Approximate values from a learned model (not simulated directly).

[ML-r²SCAN] BaBiS2Br in Cm, temp. 300 K: phonon thermal conductivity (κph) = 0.84 W/m·K
[ML-r2SCAN+U] U3Ba4O10 in C2, temp. 300 K: phonon thermal conductivity (κph) = 1.49 W/m·K
[ML-r²SCAN] ScTm4Y3O12 in Imm2, temp. 300 K: phonon thermal conductivity (κph) = 8.1 W/m·K
[ML-r²SCAN] Ca3MgGe2 in Pmc2_1, temp. 300 K: phonon thermal conductivity (κph) = 1.73 W/m·K